Formula & Space group & Theory & ε$_2$ at 5 eV excluding the intraband (Drude) term \\
\hline
V$_4$SnZnP$_2$ & P-6m2, hexagonal & ML-r²SCAN & 11.3 \\
Ti$_7$InGe$_3$Ir$_3$ & P4mm, tetragonal & ML-r²SCAN & 12.5 \\
Na6YTe8 & Fm-3m & ML-r2SCAN+rVV10 & 6.06 \\
Sb$_2$RuCa & Fm-3m, cubic & ML-r²SCAN & 8.46 \\
Th$_2$Ag$_3$GaGe$_4$ & Pmm2, orthorhombic & ML-r²SCAN & 8.08 \\
Mn$_6$PdCu$_5$ & Immm, orthorhombic & ML-r²SCAN & 6.98 \\
RbAgZrTeS$_2$ & Cmcm, orthorhombic & ML-r2SCAN+rVV10 & 6.41 \\
Ba2Pd5Sb & P1 & ML-r²SCAN & 5.28 \\